Rough figures, taken from calculations and perturbed at random

- monoclinic HfO₂, defect pair of hydrogen at an interstitial site and calcium on the hafnium site: approximate HSE06 (remark: the host may rearrange around Ca_Hf(0)) binding energy Eb for neutral pair from neutral constituents (> 0 is attractive) 4.48 eV